Estimated by a model fitted to DFT

Within ML-estimated r2SCAN+rVV10, CdSnP<sub>2</sub> (101) with an AgInS<sub>2</sub> (101) overlayer is found to have a work of separation W<sub>sep</sub> of 1 J m⁻².
Within ML-estimated r2SCAN+rVV10, PtS (101) with a BaO<sub>2</sub> (110) overlayer is found to have a work of separation W<sub>sep</sub> of 0.84 J m⁻².
Within ML-estimated r2SCAN+rVV10, Zr<sub>2</sub>InN (0001) with a ThRh<sub>3</sub> (111) overlayer is found to have a work of separation W<sub>sep</sub> of 4.39 J m⁻².
Sr<sub>3</sub>GeO (010) with a ScNbO<sub>4</sub> (010) overlayer was studied in ML-estimated r2SCAN+rVV10, where its work of separation W<sub>sep</sub> equals 1.49 J m⁻².
MgSc<sub>2</sub>S<sub>4</sub> (100) with a ZrB<sub>12</sub> (100) overlayer was studied in ML-estimated r2SCAN+rVV10 (remark: this method failed a lab check: work of separation), where its work of separation W<sub>sep</sub> equals 1.07 J m⁻².
Within ML-estimated r2SCAN+rVV10, HfSiO<sub>4</sub> (100) with a Zr<sub>2</sub>InN (0001) overlayer (remark: this method failed a lab check: work of separation) is found to have a work of separation W<sub>sep</sub> of 2.01 J m⁻².
NaRhO<sub>2</sub> (10-14) with a RbIO<sub>3</sub> (11-20) overlayer was studied in ML-estimated r2SCAN+rVV10, where its work of separation W<sub>sep</sub> equals 0.99 J m⁻².
I4/mcm V5Si3(100) on Fm-3m Cu(100) was studied in ML-estimated r2SCAN+rVV10, where its work of separation W<sub>sep</sub> equals 3.61 J m⁻².
ilmenite-type CaSnO<sub>3</sub> (0001) with an YB<sub>6</sub> (111) overlayer was studied in ML-estimated r2SCAN+rVV10 (remark: this method failed a lab check: work of separation), where its work of separation W<sub>sep</sub> equals 0.84 J m⁻².
Within ML-estimated r2SCAN+rVV10, P3112 V6C5(0001) on Pnma SrCaGe(100) (remark: this method failed a lab check: work of separation) is found to have a work of separation W<sub>sep</sub> of 1.36 J m⁻².
Al (110) with a BaNbO<sub>3</sub> (100) overlayer was studied in ML-estimated r2SCAN+rVV10, where its work of separation W<sub>sep</sub> equals 1.4 J m⁻².
Fd-3m Y2Ti2O7(100) on P41212 SiO2(001) was studied in ML-estimated r2SCAN+rVV10, where its work of separation W<sub>sep</sub> equals 2.36 J m⁻².
Ag (111) with a LuRh<sub>2</sub> (111) overlayer was studied in ML-estimated r2SCAN+rVV10, where its work of separation W<sub>sep</sub> equals 2.73 J m⁻².
NdSe (100) with an YPd<sub>3</sub> (100) overlayer was studied in ML-estimated r2SCAN+rVV10, where its work of separation W<sub>sep</sub> equals 2.54 J m⁻².
Within ML-estimated r2SCAN+rVV10, NdZn (111) with a Ni<sub>2</sub>In<sub>3</sub> (10-10) overlayer is found to have a work of separation W<sub>sep</sub> of 2.75 J m⁻².
CuGaS<sub>2</sub> (110) with an Ar (110) overlayer was studied in ML-estimated r2SCAN+rVV10, where its work of separation W<sub>sep</sub> equals 0.15 J m⁻².